Estimates, from a fitted model

Columns: ML-estimated Debye temperature [K]; ML-estimated total thermal conductivity [W/m·K]; ML-estimated mean atomic volume [Å³ per atom]
KAg4Te3 = 129, 0.51, 27.3
RbBi = 111, 0.86, 43.5
B3Ir7 = 295, 14.3, 11.92
Li2Al2GeSe6 = 248, 2.01, 23.9
MnIn4 = 237, 15.2, 24.2
BaCd3 = 180, 16.5, 28.2
Pt5Sn3S = 181, 9.8, 18.00
Re7Ta2.9As0.1 = 279, 11.3, 15.62
Lu5Al (Cmmm, no. 65) = 193, 10.0, 26.7
LuCoPd4 (F-43m, no. 216) = 272, 28.8, 15.90
Ba0.92Ni4Sb4.2Sn7.8 = 263, 17.8, 23.0
LuBiAu = 175, 2.00, 25.0
PrInGe2 = 228, 13.3, 23.0
Bi2NiPt = 180, 29.3, 20.8
Mo3Sn7 = 267, 4.66, 20.9
CsP3 = 157, 1.70, 32.2
YPSi = 449, 16.5, 20.0
AuRhIn5 = 213, 32.3, 21.8
Fe0.92Ni0.08 = 426, 55, 11.89
TaZr = 164, 17.9, 20.5
Au2Ce2Zn = 169, 7.8, 24.1
LaGe3W (I4mm) = 257, 7.2, 19.60
Li2Cr2O5 = 583, 3.64, 9.35
YIn2 = 230, 16.1, 25.2